Calculated results with some random noise added

Calculations on the germanium–oxygen complex (Ge_{Si}–O_{N}) in β-Si3N4 with approximate DFT-HSE06 yield a transition level below conduction band (+1/-1) of 2.74 eV.